Values estimated by a neural network for materials that may not exist

rhombohedral BaPtAl₄Ge₂ (R-3m)
functional: ML-r²SCAN
elastic tensor component C33: 121 GPa